Estimates from a network trained on simulations (not calculations).

| Crystal | Symmetry | System | Method | Remark | Result |
|---|---|---|---|---|---|
| tetragonal Cd$_{2}$MgSe$_{4}$Zn | I$\bar{4}$ | Mg-site vanadium, under the most favorable growth conditions for the defect | ML-r2SCAN+rVV10 with HSE06 band edges | further charges may be stable | ΔH$_{f}$ (E$_{F}$ = E$_{VBM}$ + E$_{g}$/2) 0.69 eV |
| orthorhombic In$_{5}$LiSe$_{8}$ | Cmc2$_{1}$ | H in an interstitial position, under the most favorable growth conditions for the defect | ML-r2SCAN+rVV10 with HSE06 band edges | further charges may be stable | ΔH$_{f}$ (E$_{F}$ = E$_{VBM}$ + E$_{g}$/2) 0.78 eV |
| Sr2La2O5 | Cmce | interstitial B | an ML model of the study of a defect (r2SCAN, against HSE06's band edges) | further charges may be stable | mid-gap defect formation energy in the most favourable chemical-potential limit -0.04 eV |
| tetragonal Cd$_{5}$Se$_{4}$Te$_{6}$Zn$_{5}$ | P$\bar{4}$m2 | H in an interstitial position | an ML model of the study of a defect (r2SCAN, against HSE06's band edges) | further charges may be stable | mid-gap defect formation energy in the most favourable chemical-potential limit 1.78 eV |